Estimated by a model fitted to DFT

surrogate HSE06 predicts that F on O's site next to K on Hf's site in monoclinic HfO2 (P21/c) has a binding energy evaluated at the host's own trapped hole's level of 0.43 eV.